Surrogate-model predictions

When a complex of a P_La substitution and Sc on the La site in hexagonal La2O3 (P-3m1) is calculated with estimated HSE06 (remark: shallow levels aren't counted), the ε(-3/-4) referenced to the valence band edge is 5.05 eV. We ran surrogate HSE06 on a nearest-neighbor pair of an extra, interstitial Zr atom and the O vacancy in HfZrO4 (Pc) (an ordered alloy) (remark: shallow levels aren't counted) and found that its transition level above valence band (+6/+4) is 2.91 eV. We ran ML-predicted HSE06 on the Na_Ga-Li_i complex in wurtzite GaN (remark: shallow levels aren't counted) and found that its (+1/0) level measured from the valence band maximum is 0.21 eV. When As occupying one Ti site as a nearest neighbour of the Ni_i defect in rutile TiO2 (P42/mnm) is calculated with estimated HSE06 (remark: shallow levels aren't counted), the +2/+1 charge-state transition energy above the VBM is 2.64 eV. We ran ML-estimated HSE06 on a complex of In on the Mg site and a H_i interstitial in rock-salt MgO (remark: shallow levels aren't counted) and found that its 0/-1 thermodynamic level (from VBM) is 6.5 eV. When the Fe_Si-Mg_Hf pair in hafnon (HfSiO4) is calculated with ML-HSE06 (remark: shallow levels aren't counted), the position of the +2/+1 level above the VBM is 0.21 eV. We ran surrogate HSE06 on P substituting for Ga next to Sn on the In site in CuAu-I ordered InGaAs2 (an ordered alloy) (remark: shallow levels aren't counted) and found that its transition level for +3/+2 relative to the VBM is 0.19 eV. When the O_C-Cr_i complex in diamond is calculated with surrogate HSE06 (remark: shallow levels aren't counted), the transition level above valence band (0/-1) is 3.98 eV. We ran estimated HSE06 on the Ba_Mo-S_Mo complex in 2H-MoS2 (P63/mmc) (remark: shallow levels aren't counted) and found that its transition level above valence band (-1/-2) is 0.93 eV. When W at a site normally held by Sn adjacent to one H atom in an interstitial position in rutile SnO2 is calculated with ML-predicted HSE06 (remark: shallow levels aren't counted), the +3/+2 thermodynamic level (from VBM) is 1.95 eV. When the F_P substitutional defect adjacent to the Ga monovacancy in zinc-blende GaP (F-43m) is calculated with ML-estimated HSE06 (remark: shallow levels aren't counted), the thermodynamic charge transition level (+1/0) from the valence band is 0.31 eV. When magnesium replacing a zinc atom next to nitrogen substituting for oxygen in B4 ZnO is calculated with estimated HSE06 (remark: shallow levels aren't counted), the position of the 0/-1 level above the VBM is 1.56 eV.